Estimates, from a fitted model

# ML-estimated band gap [eV]; ML-estimated highest optical phonon frequency [cm^-1]
NaRb2P, 0.91 225
Tl₂Te₀.₉₇Se₀.₀₃I₆, 1.44 159
TlGe₂Cu₁₂AsSe₁₂, 1.13 284
Cr₂TiO₅, 2.26 766
Sr₂Cu₃Ag₂O₂F₈, 2.61 612
Sr₄In₂Ge₂S₁₁, 2.97 422
EuTe0.5O0.5, 1.54 249
La₀.₁Dy₀.₉NbO₄, 4.77 822
FeAg2GeSe4, 1.26 271
CuGaS₁.₆₇Se₀.₃₃, 2.26 368
Na4MgSi1.3Ge0.7Se6, 2.62 462
La0.8Ce0.2H2.9, 1.61 1618
Cs₂Rb₂TeO₅, 3.56 652
Co1.25Rh1.75O4, 2.01 628
Tl₂Sn(SbSe₃)₂ (P3̄), 0.90 217
Rb₂ZnSiTe₄, 1.86 372